1. Sn₃Ag₈Zn₇Tl₂Se₁₁S₉ in P1̄, temperature: 300 K: ML-r²SCAN phonon thermal conductivity for a grain size of 100 nm 0.430 W/(m K)
2. La2Lu2Bi4B4O19 in P21/c, at 300 K: ML-r²SCAN phonon thermal conductivity for a grain size of 100 nm 1.31 W/(m K)
3. TiY₁₂Si₂O₂₄ in Pnma, temperature: 300 K: ML-r²SCAN phonon thermal conductivity for a grain size of 100 nm 2.18 W/(m K)
4. MgPdCl4 in C2/m, at 300 K: ML-r²SCAN phonon thermal conductivity for a grain size of 100 nm 3.81 W/(m K)
5. SrSn₂Cl₆·5H₂O in C2/c, temperature: 300 K: ML-r²SCAN phonon thermal conductivity for a grain size of 100 nm 0.78 W/(m K)
6. PtMnF₆ in R3̄, temperature: 300 K: ML-r²SCAN+U phonon thermal conductivity for a grain size of 100 nm 4.6 W/(m K)
7. Cd₄MgO₅ in I4̄, temperature: 300 K: ML-r²SCAN phonon thermal conductivity for a grain size of 100 nm 4.7 W/(m K)
8. Tl6TeO6 in R-3, at 300 K: ML-r²SCAN phonon thermal conductivity for a grain size of 100 nm 0.55 W/(m K)
9. CrInS₃ in Cmc2₁, temperature: 300 K: ML-r²SCAN+rVV10 phonon thermal conductivity for a grain size of 100 nm 5.4 W/(m K)
10. ThScO₄ in Cmmm, temperature: 300 K: ML-r²SCAN+U phonon thermal conductivity for a grain size of 100 nm 8.6 W/(m K)
11. VLaSe₄ in P1̄, temperature: 300 K: ML-r²SCAN phonon thermal conductivity for a grain size of 100 nm 0.73 W/(m K)
12. SrSb₂S₆ in P3̄1m, temperature: 300 K: ML-r²SCAN phonon thermal conductivity for a grain size of 100 nm 2.84 W/(m K)